| Formula | Method | Remark | Estimated Tauc gap [eV] |
|---|---|---|---|
| a-Hf<sub>0.87</sub>Al<sub>0.13</sub>O<sub>1.008</sub>N<sub>0.618</sub> | ML-r²SCAN with HSE06's shift | a learned potential made the glass; this method failed a lab check | 3.54 |
| amorphous 87TiO<sub>2</sub>-10SiO<sub>2</sub>-3SnO<sub>2</sub> (mol%) | ML-r²SCAN with HSE06's shift | a learned potential made the glass; this method failed a lab check | 4.04 |